# Neural-network predictions for real and hypothetical materials

GaAs0.8125Sb0.1875/GaAs0.5625P0.4375 on GaAs(001); ML-HSE06 + SOC (remark: this method failed a lab check); conduction band step from GaAs0.8125Sb0.1875 to GaAs0.5625P0.4375 0.26 eV